{"compound": "Zn2CdRb3F9", "space_group": "P-3m1, #164", "method": "ML-r²SCAN", "r2SCAN gap without SOC [eV]": 4.3}